Estimates for ideal, clean interfaces

When Re(0001) on Sn-ended Ti2SnC(0001) (211 MAX structure) is calculated with surrogate r2SCAN+rVV10 (remark: this method has passed no lab check, and failed one on pairs that react), the interfacial work of separation is 3.36 J m-2.